Properties predicted by machine learning for materials that may not exist:

According to ML-HSE06 + spin-orbit coupling, Zn0.3125Cd0.6875Se/In0.375Al0.625P on GaAs0.25P0.75(110) (remark: this method failed a lab check) has an electron barrier from the first layer into the second of 0.44 eV. According to ML-HSE06 + spin-orbit coupling, the AlSb₀.₂₅P₀.₇₅–Al₀.₈₁₂₅In₀.₁₈₇₅P heterointerface (substrate: GaAs(001)) (remark: this method failed a lab check) has an electron barrier from the first layer into the second of -0.04 eV. According to ML-HSE06 + spin-orbit coupling, In0.9375Ga0.0625As/Zn0.625Mg0.375Se0.25Te0.75 on GaSb(110) (remark: this method failed a lab check) has an electron barrier from the first layer into the second of 1.40 eV. At the ML-HSE06 + spin-orbit coupling level, In0.9375Al0.0625As0.875Sb0.125/In0.0625Al0.4375Ga0.5As on InP(110) (remark: this method failed a lab check) shows an electron barrier from the first layer into the second of 0.44 eV. At the ML-HSE06 + spin-orbit coupling level, In0.1875Al0.8125As0.75P0.25/GaAs0.5625P0.4375 on GaAs(001) (remark: this method failed a lab check) shows an electron barrier from the first layer into the second of 0.13 eV. According to ML-HSE06 + spin-orbit coupling, the Ge₀.₃₄₃₇₅Si₀.₆₅₆₂₅–Ge₀.₁₈₇₅Si₀.₈₁₂₅ heterointerface (substrate: Si(001)) (remark: this method failed a lab check) has an electron barrier from the first layer into the second of -0.06 eV. According to ML-HSE06 + spin-orbit coupling, the Mg₀.₃₁₂₅Cd₀.₆₈₇₅Se–CdSe₀.₆₂₅S₀.₃₇₅ heterointerface (substrate: GaSb(001)) (remark: this method failed a lab check) has an electron barrier from the first layer into the second of -0.31 eV. At the ML-HSE06 + spin-orbit coupling level, the Ga₀.₆₈₇₅In₀.₃₁₂₅As–CdS heterointerface (substrate: GaP(001)) (remark: this method failed a lab check) shows an electron barrier from the first layer into the second of -0.43 eV. According to ML-HSE06 + spin-orbit coupling, the Al₀.₇₅In₀.₂₅N–In₀.₀₆₂₅Al₀.₂₅Ga₀.₆₈₇₅N heterointerface (substrate: AlN(0001)) (remark: this method failed a lab check) has an electron barrier from the first layer into the second of 0.11 eV. According to ML-HSE06 + spin-orbit coupling, the Al₀.₁₈₇₅Ga₀.₈₁₂₅P₀.₅Sb₀.₅–Ge heterointerface (substrate: InP(110)) (remark: this method failed a lab check) has an electron barrier from the first layer into the second of -0.71 eV. According to ML-HSE06 + spin-orbit coupling, the GaAs–In₀.₆₈₇₅Al₀.₁₂₅Ga₀.₁₈₇₅As heterointerface (substrate: GaAs(001)) (remark: this method failed a lab check) has an electron barrier from the first layer into the second of -0.36 eV. According to ML-HSE06 + spin-orbit coupling, the Ga₀.₁₈₇₅In₀.₈₁₂₅P–Al₀.₁₈₇₅In₀.₈₁₂₅As heterointerface (substrate: In₀.₂₅Ga₀.₇₅As(110)) (remark: this method failed a lab check) has an electron barrier from the first layer into the second of -0.19 eV. According to ML-HSE06 + spin-orbit coupling, the Ga₀.₆₈₇₅Al₀.₃₁₂₅As–In₀.₁₈₇₅Al₀.₄₃₇₅Ga₀.₃₇₅As₀.₈₁₂₅P₀.₁₈₇₅ heterointerface (substrate: GaP₀.₉₃₇₅Sb₀.₀₆₂₅(001)) (remark: this method failed a lab check) has an electron barrier from the first layer into the second of -0.18 eV. According to ML-HSE06 + spin-orbit coupling, the GaAs–In₀.₀₆₂₅Al₀.₁₂₅Ga₀.₈₁₂₅As heterointerface (substrate: ZnSe(110)) (remark: this method failed a lab check) has an electron barrier from the first layer into the second of 0.05 eV. According to ML-HSE06 + spin-orbit coupling, the Ga₀.₈₁₂₅In₀.₁₈₇₅As–Ge₀.₆₂₅Si₀.₃₇₅ heterointerface (substrate: Si(110)) (remark: this method failed a lab check) has an electron barrier from the first layer into the second of -0.01 eV. At the ML-HSE06 + spin-orbit coupling level, the Ge₀.₈₁₂₅Si₀.₁₈₇₅–Ge₀.₅₉₃₇₅Si₀.₄₀₆₂₅ heterointerface (substrate: Si₀.₂₅Ge₀.₇₅(001)) (remark: this method failed a lab check) shows an electron barrier from the first layer into the second of -0.22 eV.